compound	functional	remark	threshold shift [V]
amorphous SiO2/HfO2 with an oxide layer of 75% U and 25% Al	ML-DFT (r2SCAN)	a learned potential made the glass; this method failed a lab check; the HfO2 is largely crystalline	-0.12
amorphous SiO2/HfO2 with an oxide layer of 50% In and 50% Nb	ML-DFT (r2SCAN)	a learned potential made the glass; this method failed a lab check; the HfO2 is largely crystalline	-0.14